the interface between CuAu(101) and TaN(110) (rock salt type) was studied in ML-r²SCAN+rVV10 (remark: this method failed a lab check), where its ideal work of separation (W_sep) equals 3.1 J/m^2. Within ML-DFT-r2SCAN, Ti4CrAu3 in P4/mmm is found to have an estimated E_gap of 0.0 eV. The (10-11) face of ThVO₃ (thorium vanadium oxide) in R3c was studied in ML-RPBE, where its Ead of O using RPBE equals -1.8 eV. H₆C₅BrNO₂ in I4/m was studied in ML-DFT-HSE06, where its estimated E_gap equals 4.6 eV. Within ML-DFT-r2SCAN, Er₂ZrTe₅ (erbium zirconium telluride) in Pnma (remark: 4f levels left out) is found to have an estimated E_gap of 0.6 eV. ML ZrS₃/TiC(100) was studied in ML-r²SCAN+rVV10, where its Wad (unrelaxed) equals 0.4 J/m^2. Within ML-DFT-r2SCAN, Na₂Sn₅P₆ (sodium tin phosphide) in Pbcn (remark: without LO-TO splitting) is found to have a highest-frequency Γ mode without LO–TO splitting of 345 cm-1. Fe5Sn2B in I4/mcm was studied in ML-DFT-r2SCAN, where its formation energy equals 0.2 eV/atom. Within ML-DFT-r2SCAN, La2OF4 in P21/m is found to have an estimated E_gap of 5.7 eV. Y₁₆Mo₁₅S₄₈Te in P-1 was studied in ML-r²SCAN+U, where its estimated E_gap equals 0.7 eV. LiCd2 in P6/mmm was studied in ML-r²SCAN+rVV10, where its compression modulus equals 45 GPa. a-Al₂O₃ with a crystalline Tl₃VN₄ metal gate, with 2 interfacial O atoms per nm² was studied in ML-DFT-r2SCAN (remark: a learned potential made the glass), where its W_sep (unrelaxed) equals 1.8 J/m^2. Within ML-r²SCAN+rVV10 with HSE06 band edges, the V_N defect in SbNF₂ in Cmc2₁ (remark: further charges may be stable) is found to have a charge-state transition level (+1/0) referenced to the VBM of 2.3 eV. Within ML-r²SCAN+rVV10 with HSE06 band edges, Cmcm CaTi2O4(001) on F-43m ScPtSb(100) (remark: this method failed a lab check) is found to have an n-SBH of 0.8 eV. ZrAg₂BiF₉ (zirconium silver bismuth fluoride) in P-1 was studied in ML-DFT-HSE06, where its estimated E_gap equals 4.9 eV. The (2 1 0) face of Co-Pd compound Co₂Pd in Fd-3m was studied in ML-DFT-r2SCAN, where its E_surf equals 2.2 J/m^2. the Ir(V) alloy at 450 K was studied in ML-DFT-r2SCAN, where its free energy of solute segregation to grain boundaries equals -0.2 eV. Er/β-Ga₂O₃(100) was studied in ML-DFT-r2SCAN, where its energy per unit interface area equals -6.9 J/m^2. Within ML-r²SCAN with HSE06 band edges, the Ac_Ca defect in Ca₂AgAcSe₄ (calcium silver actinium selenide) in Fmm2 (remark: further charges may be stable) is found to have a charge-state transition level (+1/0) referenced to the VBM of 2.2 eV. BeNb₂V₃SiC₂ in Amm2 was studied in ML-DFT-r2SCAN, where its modulus of elasticity in shear equals 147 GPa. Within ML-DFT-r2SCAN, the Mg-Mn-Pt-Au compound MgMnPtAu in P-6 is found to have a formation energy of -0.6 eV/atom. Within ML-r²SCAN+rVV10, the (100) surface of Ca2SnTe3 in Immm is found to have an E_surf of 0.4 J/m^2. rhombohedral NdAlO₃(11-20) covered by hexagonal BN(0001) was studied in ML-r²SCAN+rVV10 with HSE06 band edges (remark: 4f levels left out), where its valence band discontinuity ΔEv (positive if higher in BN) equals 1.2 eV. ZrGaNiB₃W₂ in Immm was studied in ML-DFT-r2SCAN, where its formation energy equals -0.5 eV/atom. La6Gd2O11 in Pm (at 300 K) was studied in ML-DFT-r2SCAN, where its lattice thermal conductivity κ_pure of isotopically pure material equals 3 W/(m·K). Within ML-DFT-r2SCAN, Ge11CN16 in Pm is found to have a formation energy of -0.1 eV/atom. Within ML-DFT-r2SCAN, the (3 3 1) face of AgRh₂O₄ (silver rhodium oxide) in Fd-3m is found to have an E_surf of 1.3 J/m^2. Within ML-r²SCAN, from the Fermi surface, Gd₂Ti₃Co₆Ge₆B₈ in P6/mmm is found to have a mean intraband plasma frequency of 2.4 eV. The (1 1 1) face of K₄FeTe₃ (potassium iron telluride) in Pnma was studied in ML-r²SCAN+rVV10, where its ionisation energy equals 2.7 eV. a-S₈₄Si₁₆ was studied in an ML model of a learned potential, where its density equals 1.8 g cm⁻³. Within ML-r²SCAN+rVV10, LaMgPa₃As₆ (lanthanum magnesium protactinium arsenide) in P4/nmm is found to have a formation energy of -1.2 eV/atom. Within ML-r²SCAN+rVV10, Ia-3d Y3Al5O12(110) on P63/mmc SrIn2P2(10-10) (remark: this method failed a lab check) is found to have a separation work of 1.2 J/m^2.